film of Al(001) on C-terminated WC(0001) by ML-r2SCAN+rVV10 (remark: this method failed a lab check) => interface separation energy 5.32 J/m2
monoclinic Cs₃LaPu₂S₆ (C2/m, No. 12), La on the Cs site, at the chemical potential limit most favorable to the defect by ML-r2SCAN with HSE06 band edges (remark: further charges may be stable) => E_form (EF at midgap) 0.69 eV
bcc Ta(110) contact on orthorhombic BaTiO₃(100) by ML-r2SCAN+rVV10 with HSE06 band edges (remark: this method failed a lab check) => electron injection barrier 0.28 eV
VN(100)/monolayer antimonene by ML-r2SCAN+rVV10 => unrelaxed separation energy per unit area 0.56 J/m2